# A fitted model's guesses for materials that may not exist

ML-DFT (r2SCAN) predicts that Ag<sub>5</sub>Ga<sub>2</sub>Al [Pbam, no. 55] has a bare plasma frequency ω<sub>pl</sub> of 7.03 eV. ML-r2SCAN+rVV10 predicts that Ba<sub>2</sub>Ca<sub>2</sub>BiAsO [I4mm, no. 107] (remark: without LO-TO splitting) has a highest-frequency Γ mode without LO–TO splitting of 295 cm⁻¹. ML-DFT (r2SCAN) predicts that Bi dissolved in Mo at 650 K has a grain boundary segregation free energy of -1.63 eV. ML-DFT (r2SCAN) gives a (10-11) slab of BaSr<sub>2</sub>TeO<sub>6</sub> [R-3, no. 148] (from the bulk band edges) a VBM depth below vacuum of 3.90 eV.